Compound; Space group; Case; Functional; Remark; Result
P63/mmc Sr(0001) on P63/mmc V2AlC(0001); -; -; ML-r2SCAN+rVV10; -; closest atomic contact across the interface 3.02 Å
ZnAlGaTe3S; P1, triclinic; -; ML-r2SCAN+rVV10 and r2SCAN; -; conduction-band polaron mass 0.41 m₀
Mg6NiAu; Amm2, orthorhombic; -; ML-r2SCAN; -; visible light transmission (VLT) through a 10 nm film 19.0 %
BaIrAl9; P63/mmc, hexagonal; -; ML-r2SCAN; -; D_calc 4.46 g/cc
Eu18Zr2NbO36; R-3, rhombohedral; -; ML-r2SCAN; -; μ0M 1.459 T
FeCd3; Pm-3m; -; ML-r2SCAN; -; abs((N_↑ − N_↓)/(N_↑ + N_↓)) at EF 2.8 %
C6H15Cl2N; P-1, triclinic; -; ML-r2SCAN+rVV10; -; electron DOS mass mde 2.11 m₀
TlAsS2; R-3m, rhombohedral; -; ML-r2SCAN+rVV10; -; D_calc 5.91 g/cc
Sc6Pd5Rh; Cmmm, orthorhombic; -; ML-r2SCAN; -; root-mean-square Fermi velocity 6.14 ×10⁵ m/s
RhAuTi4; Imma, orthorhombic; -; ML-r2SCAN; -; ρ0λ along the best axis 15.4 ×10⁻¹⁶ Ω m²
Mg12V7Sn2Rh14; R3; -; ML-r2SCAN; -; average interband dielectric loss factor ε″ over the 800–2500 nm band 43.0
Mg4W2Te9; C2/c, monoclinic; -; ML-r2SCAN+U; -; bulk modulus of elasticity 33 GPa
La3Sn7/Si(111) interface; -; -; ML-r2SCAN with HSE06 band edges; this method failed a lab check; p-type SBH 0.70 eV
Rb2Tl4AuI2F18; P6222, hexagonal; -; ML-r2SCAN and HSE06; -; electronic part of the polarisability (αel) 42.6 Å³ per formula unit
matlockite-type gadolinium oxychloride; -; -; ML-r2SCAN+rVV10; -; μ0M 0.000 T
In5Co; P4/mmm, tetragonal; -; ML-r2SCAN; -; smallest principal Drude plasma energy ħω_p 5.34 eV
Sr3Zn2Rh2As4; P-3m1, trigonal; -; ML-r2SCAN; -; minimum plasma energy ħω_p 0.35 eV
GdIn23TiSi5O48; Pm, monoclinic; -; ML-r2SCAN; -; μ0M 0.083 T
Zn12Sn3Rh8Au4; P1, triclinic; -; ML-r2SCAN; -; average interband dielectric loss factor ε″ over the 800–2500 nm band 38.2
SrCa2La6O12; P31m, trigonal; 300 K; ML-r2SCAN; -; median mean free path of heat-carrying phonons 17.5 nm
Hf/3C-SiC(110) interface; -; -; ML-r2SCAN with HSE06 band edges; this method failed a lab check; p-type SBH 1.79 eV
VCo3Sn2; Cmmm, orthorhombic; -; ML-r2SCAN; -; magnetic moment per atom 0.317 μB/atom
ScInTe3; Cmc21, orthorhombic; Te-site N (N_Te), growth conditions giving the lowest defect formation energy; ML-r2SCAN+rVV10 with HSE06 band edges; further charges may be stable; defect formation energy of the -1 charge state for EF at the valence band edge 2.02 eV
Na2WTe4O12; C2/c, monoclinic; -; ML-r2SCAN; -; vib. free energy (100 K) 59.6 meV per atom